Estimates for ideal, clean interfaces

P63/mmc Hf(0001) on Fd-3m YPt2(100) by surrogate r2SCAN+rVV10 -> interface separation energy 4.07 J/m^2
CoSi2 (111)/Nb (100) by surrogate r2SCAN+rVV10 -> interface separation energy 4.39 J/m^2